Estimates, from a fitted model

ML-estimated linear thermal expansion coefficient [ppm/°C]:
BiP0.95V0.05O4 | 11
P0.99As0.01 | 9
Sr2LaTaO6 | 9
Rh4GeC4 | 8
Sc2.01SnO4.43F1.02H0.98 | 9
BaY2(SiO4)2 | 8
Yb-Fe-Ir compound YbFeIr7 | 8
Ga-Ag compound Ga0.8Ag0.2 | 19
Al0.19Ga1.81O3 (aluminum gallium oxide) | 6.6
AuBe13 | 10
Tm2WS6 | 10
LiV(CO3)2 | 16
Sr0.88Ca0.12CO3 | 23
K2Yb2Y2Mo4O19 | 8
I0.85Br0.15 (space group Cmce) | 57
Tl2Ag0.8Au3.2S3 (thallium silver gold sulfide) (space group Pmmn) | 19
Cu-Ga-Pt-Sn compound CuGaPtSn | 14
Ba2FeMoS6 | 15
Ni0.1Co0.9Cr2O4 (nickel cobalt chromium oxide) | 7.5
SrFe2(TeO4)2 | 11
Ca6TiNi5Mo3O22 | 10
Ag7AlH2V4O12F4 | 14
CaTi2O5 (calcium titanium oxide) | 10
SrGeN2 | 8
ZrI4 (zirconium iodide) | 29
Dy2CuO4 (space group I4/mmm) | 12
Na0.6Sn2As1.98P0.02 | 18
Ca0.7Sr0.3H2O2 | 14
CsW2O4F5 | 21
Eu2B5BrSe9 | 14
RbBC2F8 | 38
Gd2Ge2Se7 | 11